Estimates, from a fitted model

Chapter 3 focuses on ErV2GaO8, with an ML-estimated coefficient of linear thermal expansion of 12 10⁻⁶/K.
Note that the room-temperature ML-estimated thermal expansion coefficient α of CaFe₂S₄ is 20 10⁻⁶/K.
Datasheet — Cd₃CI₁₀
ML-estimated linear thermal expansion coefficient ........ 19 10⁻⁶/K
The ML-estimated thermal expansion coefficient of Co₀.₂₂Zn₀.₇₈O is 2.6 10⁻⁶/K at ambient temperature.